Estimates, from a fitted model

ML-estimated forbidden gap [electron volts]:
SnSe1.4S0.6 1.39
cubic magnesium zinc cobalt sulfide (MgZnCo₄S₈) (#227) 0.93
SbP 0.82
gallium silver bismuth sulfide (GaAg₂BiS₄) 1.59
rhombohedral Sc₀.₅₂Co₂.₄₈PO₆ (#146) 3.40
monoclinic Ag2 In2 S3 Se1 (#5) 1.76
rubidium palladium chloride (Rb₄PdCl₆) 2.13
Sr₀.₉Ba₀.₁CO₃ 6.50
Sr0.97Li0.03Se 4.00
Zn5.96Cd0.04S5Cl2 2.80
BaP2N4 4.86
Pt0.04Mn0.96Tl2As2Se5 1.21
La3InSe6 1.46
rubidium thallium aluminum sulfide (Rb₀.₂Tl₀.₈AlS₂) 2.76
H4 Hg1 O2 Rb2 S2 2.88
neodymium zinc magnesium arsenide (NdZn₂.₉₁Mg₀.₀₉As₃) 0.42